These calculated values have been blurred a little, so none is exact.

We report the approximate r2SCAN+rVV10 with HSE06 band edges valence band offset E_v(CrSBr) − E_v(CaMgC2O6) for R-3 CaMgC2O6 (10-11) covered by Pmmn chromium sulfide bromide (001) as about 0.75 eV.
The approximate r2SCAN+rVV10 with HSE06 band edges prediction for the valence band offset E_v(BaSnO3) − E_v(SiO2) of P4_12_12 silica (100) covered by Pm-3m barium stannate (110) is about 1.22 eV.
The approximate r2SCAN+rVV10 with HSE06 band edges result for the valence band offset E_v(Ca3AsN) − E_v(BP) of Pnma Ca3AsN(100) on F-43m BP(110) is about 1.15 eV.
Note on P-31m cadmium metaarsenate (10-10) covered by P6_3/mmc indium monoselenide (0001): valence band offset E_v(InSe) − E_v(CdAs2O6) with approximate r2SCAN+rVV10 with HSE06 band edges is about 4.78 eV.
Approximate r2SCAN+rVV10 with HSE06 band edges predicts the valence band offset E_v(Mg2NF) − E_v(SnTe) for I41/amd Mg2NF(001) on Fm-3m SnTe(100) to be -1.48 eV.
For the valence band offset E_v(LaGaO3) − E_v(SrHfO3) of Pnma LaGaO3(100) on Pnma SrHfO3(001), approximate r2SCAN+rVV10 with HSE06 band edges yields about -0.47 eV.
For reference, the approximate r2SCAN+rVV10 with HSE06 band edges valence band offset E_v(Rb2PtC2) − E_v(BaAu2P4) for Fddd BaAu2P4 (001) covered by P-3m1 Rb2PtC2 (10-10) is 0.05 eV.
For P2_13 ruthenium monosilicide (100) covered by P-3m1 neodymium oxide (0001) (remark: 4f levels left out), the valence band offset E_v(Nd2O3) − E_v(RuSi) expected from approximate r2SCAN+rVV10 with HSE06 band edges is -2.83 eV.
In approximate r2SCAN+rVV10 with HSE06 band edges, the valence band offset E_v(Cu2HgSiS4) − E_v(GaN) associated with Pmn21 Cu2HgSiS4(110) on P63mc GaN(10-10) is about 1.49 eV.
[approximate r2SCAN+rVV10 with HSE06 band edges] The valence band offset E_v(BaAu2O4) − E_v(NaO) for P-62m sodium peroxide (0001) covered by I4_1/a BaAu2O4 (100) is about -0.18 eV.
We report the approximate r2SCAN+rVV10 with HSE06 band edges valence band offset E_v(CoCr2O4) − E_v(Sr2Ta2O7) for Cmcm strontium pyrotantalate (010) covered by Fd-3m cobalt chromite (110) as 2.34 eV.
